Machine-learning estimates, not calculations

CuCl(100) deposited on Ag2O(100) | ML-r2SCAN+rVV10 | work of separation: 1.3 J m-2
LaCu2(0001) deposited on BiI3(0001) | ML-r2SCAN+rVV10 (remark: this method failed a lab check: work of separation) | work of separation: 1.6 J m-2
Ru(0001) deposited on TlInSe2(100) | ML-r2SCAN+rVV10 (remark: this method failed a lab check: work of separation) | work of separation: 1.6 J m-2
Ce(111) bonded to β-silicon nitride-structured Si3N4(0001) | ML-r2SCAN+rVV10 (remark: this method failed its lab check) | work of separation: 2.8 J m-2
Fd-3m ZnAl2O4(110) on Pnma SrZrO3(001) | ML-r2SCAN+rVV10 | work of separation: 2.8 J m-2
NaCl(100) deposited on MgGeP2(001) | ML-r2SCAN+rVV10 | work of separation: 0.5 J m-2
CuSe2(001) deposited on MgAg(100) | ML-r2SCAN+rVV10 | work of separation: 2.5 J m-2
SrPd5(0001) deposited on YScO3(110) | ML-r2SCAN+rVV10 (remark: this method failed a lab check: work of separation) | work of separation: 1.6 J m-2
Ir2Si(010) deposited on Nb3B4(001) | ML-r2SCAN+rVV10 | work of separation: 5 J m-2
Mo2C(010) deposited on Nb3Sn(110) | ML-r2SCAN+rVV10 | work of separation: 5.3 J m-2
P63/mmc Re(0001) on Pmc21 InGaN2(010) [wurtzite (10-10)] | ML-r2SCAN+rVV10 (remark: this method failed a lab check: work of separation) | work of separation: 2.7 J m-2
ThN(111) deposited on PtSn2(110) | ML-r2SCAN+rVV10 | work of separation: 2.7 J m-2
Ta(100) deposited on CaCN2(11-20) | ML-r2SCAN+rVV10 (remark: this method failed a lab check: work of separation) | work of separation: 1.5 J m-2
P6/mmm TaB2(0001) on P-3m1 CaZn2As2(0001) | ML-r2SCAN+rVV10 (remark: this method failed a lab check: work of separation) | work of separation: 2.6 J m-2
Tc(10-10) deposited on ThP(100) | ML-r2SCAN+rVV10 | work of separation: 2.9 J m-2
ThOS(001) deposited on Na2O(111) | ML-r2SCAN+rVV10 | work of separation: 0.3 J m-2
Pt3Ge(211) deposited on MnIr(112) | ML-r2SCAN+rVV10 | work of separation: 4 J m-2
Fm-3m InTe(111) on P4/mbm Nb3B2(100) | ML-r2SCAN+rVV10 | work of separation: 2.3 J m-2
InTe(111) deposited on Sr3SnO(100) | ML-r2SCAN+rVV10 | work of separation: 1.6 J m-2
HfSe3(001) deposited on tetragonal HfO2(001) | ML-r2SCAN+rVV10 | work of separation: 0.3 J m-2
Pd4Se(001) deposited on Co2Si(001) | ML-r2SCAN+rVV10 | work of separation: 4 J m-2
HoTl(110) deposited on hexagonal Co(10-10) | ML-r2SCAN+rVV10 | work of separation: 3.1 J m-2
SrSiO3(100) deposited on InAs(110) | ML-r2SCAN+rVV10 | work of separation: 0.6 J m-2
ThN(100) deposited on Co2AlSi2(01-11) | ML-r2SCAN+rVV10 | work of separation: 2.3 J m-2
Ti2InN(10-10) deposited on TaB2(10-11) | ML-r2SCAN+rVV10 | work of separation: 1.7 J m-2
Fm-3m Rh(111) on P21/m TaSe3(10-1) | ML-r2SCAN+rVV10 | work of separation: 1.2 J m-2
Hf3Ge(100) deposited on Ir3Si(001) | ML-r2SCAN+rVV10 | work of separation: 5.4 J m-2
BP(100) deposited on ZnTe(100) | ML-r2SCAN+rVV10 | work of separation: 2.2 J m-2
Pnma Fe3C(110) on C2/m TiO(001) | ML-r2SCAN+rVV10 | work of separation: 2.7 J m-2
LaMg2(110) deposited on Tb(0001) | ML-r2SCAN+rVV10 | work of separation: 2.1 J m-2
Fm-3m ThN(111) on Fm-3m Au(100) | ML-r2SCAN+rVV10 | work of separation: 3.7 J m-2
ferroelectric orthorhombic HfO2(110) deposited on Sr3BiN(110) | ML-r2SCAN+rVV10 | work of separation: 1.5 J m-2